These calculated values have been blurred a little, so none is exact.

The approximate HSE06 hybrid DFT data give the highest saddle-point energy for solute jumps for Vac_O-mediated Cl_O diffusion in bixbyite scandia (charge state +3) as about 2.4 eV.
Result for the interface of β-(AlxGa1−x)2O3 (x = 0.625) with β-(AlxGa1−x)2O3 (x = 0.75) on β-Al0.25Ga1.75O3(010), approximate dielectric-dependent hybrid + SOC level, barrier height for electrons going from β-Al1.25Ga0.75O3 to β-Al1.5Ga0.5O3: about 0.08 eV.
Approximate r2SCAN+rVV10 with HSE06 band edges puts the barrier height for holes going from WS2 to LaOBr for monolayer LaOBr stacked on monolayer WS2 (remark: this method failed a lab check: barrier for holes) at 1.88 eV.
For Mg_Hf-Sc_Hf in hafnia (Pca2_1) (remark: the host may rearrange around Mg_Hf(0)), approximate HSE06 hybrid DFT gives the E_bind for neutral defects (energy cost of separating the pair) as 0.83 eV.
For the diffusivity activation energy E_A of Vac_Pt-mediated In_Pt diffusion in fcc platinum, approximate r2SCAN meta-GGA yields 1.9 eV.
When monolayer TeO2 stacked on monolayer Bi2Se3 (remark: this method failed a lab check: barrier for holes) is treated with approximate r2SCAN+rVV10 with HSE06 band edges, the barrier height for holes going from Bi2Se3 to TeO2 is 0.27 eV.
Note that the approximate HSE06 hybrid DFT E_bind for neutral defects (energy cost of separating the pair) for Mg_In-Ti_In in bixbyite indium(III) oxide (Ia-3) is 2.5 eV.
The approximate HSE06 + SOC number for the barrier height for electrons going from In0.1875Al0.8125P to GaP of In0.1875Al0.8125P/GaP on GaP(110) is about 0.41 eV.
If approximate HSE06 hybrid DFT is used for Al_Si-Vac_O in sinoite (disilicon dinitride oxide), the resulting E_bind for neutral defects (energy cost of separating the pair) is about 1.47 eV.
